Estimates from a network trained on simulations for possibly hypothetical materials:

We ran ML-DFT-r2SCAN on Sr5Sc7B8Ir6O21 (space group P4/mmm) and found that its first (lowest) plasmon energy is 2.4 eV.
When NbAg3Se3O (space group R3m) is calculated with ML-DFT-r2SCAN, the IR intensity of the most intense mode is 587 km/mol.
When intermetallic Nb3Cu2CdGa6 (space group P4/mmm) is calculated with ML-vdW-DF-cx, the total DOS at the Fermi energy is 0.282 per eV per atom.
We ran ML-DFT-r2SCAN on Mg2Ga2Cu2GeBi (space group Pmmm) and found that its intensity reflection coefficient at 550 nm is 69.4 %.
When yttrium zirconium telluride (Y2Zr2Te7) (space group P31m) is calculated with ML-DFT-r2SCAN, the ω_max is 224 cm⁻¹.
When magnesium mercury zinc telluride (Mg2HgZn2Te5) (space group I-4m2) is calculated with ML-r2SCAN+rVV10 and r2SCAN, the max. thickness-shear k² is 0.5 %.
We ran ML-DFT-r2SCAN on scandium vanadium antimonide (Sc2VSb) (space group Fm-3m) and found that its magnetic moment per atom is 0.612 μB/atom.
When BaYNbWO6 (space group F-43m) is calculated with ML-r2SCAN+U, the band-gap shift per unit pressure is -11 meV/GPa.
We ran ML-r2SCAN+rVV10 shifted to the HSE06 gap on rubidium magnesium arsenide (RbMgAs) (space group P4/nmm) and found that its long-wavelength index of refraction is 2.51.
When Mn2Nb3Ir16Pt3Rh6 (space group Pmm2) is calculated with ML-DFT-r2SCAN, the interband contribution to ε_2 at 0.75 eV is 96.
When thallium tin tantalum oxide (TlSn3TaO6) (space group R-3c) is calculated with ML-DFT-r2SCAN, the F_vib(200 K) is 27.5 meV atom⁻¹.
We ran ML-DFT-r2SCAN on Ca2MnBi2SbO10 (space group Cm) and found that its spacing between the uppermost valence band and the next one of like spin is 0.300 eV.
We ran ML-r2SCAN+rVV10 on Mg(XeF2)2(BF4)2 (space group Fdd2) and found that its cohesion energy is 3.87 eV/atom.
When BiSc4AgO2 (space group P2/m) is calculated with ML-DFT-r2SCAN, the bare intraband plasma frequency ħω_p is 2.71 eV.
When C8H8Br2CuN4S2 (space group C2/c) is calculated with ML-r2SCAN+rVV10, the energy separation to the next conduction band of the same spin is 0.00 eV.
When anticotunnite caesium selenide is calculated with ML-r2SCAN and r2SCAN+rVV10, the double refraction is 0.037.
When titanium lead oxide (TiPbO4) (space group P-4n2) is calculated with ML-r2SCAN+U, the F_vib(50 K) is 63.1 meV atom⁻¹.
When intermetallic CoNi5Al4 (space group P4/mmm) is calculated with ML-DFT-r2SCAN, the interband contribution to ε_2 at 1 eV is 19.1.
When intermetallic La2Cu3Zn2 (space group P3m1) is calculated with ML-DFT-r2SCAN, the intensity reflection coefficient at 633 nm is 63.9 %.
We ran ML-r2SCAN+rVV10 on Sn6MoO12B2 (space group Cmcm) and found that its minimum lattice thermal conductivity κ_min is 0.658 W/(m·K).
We ran ML-r2SCAN+rVV10 on CsTbO2 (space group P-1) (remark: 4f moments left out) and found that its magnetic moment per atom is 0.000 μB/atom.
We ran ML-DFT-r2SCAN on Mn8PdFe7Ag16O32 (space group I-42m) and found that its magnetisation μ_0M is 0.034 T.
When GeSn3 (space group R3m) is calculated with ML-r2SCAN+rVV10, the modulus of elasticity is 70 GPa.
When lanthanum cobalt germanide (La4Co2Ge5) (space group C2/m) is calculated with ML-DFT-r2SCAN, the magnetic moment per atom is 0.000 μB/atom.
We ran ML-DFT-r2SCAN on N4Cr2Ga3C3 (space group C2/c) and found that its cohesion energy is 5.00 eV/atom.
When nickel bismuth antimonide (Ni6BiSb) (space group Cm) is calculated with ML-DFT-r2SCAN, the minimum plasma frequency is 3.34 eV.
We ran ML-DFT-r2SCAN on vanadium platinum boride (VPtB4) (space group P6/mmm) and found that its interband contribution to ε_2 at 0.5 eV is 55.
We ran ML-r2SCAN+rVV10 shifted to the HSE06 gap on barium tin chloride (BaSn3Cl8) (space group R-3m) and found that its η_max of an ideal 0.5 μm thick solar cell (direct transitions only) is 0.2 %.
We ran ML-r2SCAN+rVV10 on Mg2TeO (space group I-42d) and found that its mass-specific isochoric heat capacity at 298 K is 0.447 kJ/(kg K).
When strontium molybdenum oxide (Sr3Mo2O7) (space group Cc) is calculated with ML-r2SCAN+U, the energy separation to the next conduction band of the same spin is 0.01 eV.
We ran ML-DFT-r2SCAN on gallium scandium oxide (Ga3ScO6) (space group P-1) (T/K = 300) and found that its thermal-conductivity-weighted median phonon group velocity is 3.59 km s⁻¹.
We ran ML-DFT-r2SCAN on intermetallic Sr2AuZnSn2 (space group P-6m2) and found that its elastic constant C12 is 48 GPa.